Rough figures, taken from calculations and perturbed at random

Q: What does approximate hybrid DFT (HSE06) give for an oxygen–hafnium divacancy (V_O–V_Hf) in baddeleyite-type HfO2 (remark: the host may rearrange around v_Hf–v_O(+1); the host may rearrange around v_Hf–v_O(0))?
A: The (0/+) CTL below the CBM is 3.94 eV.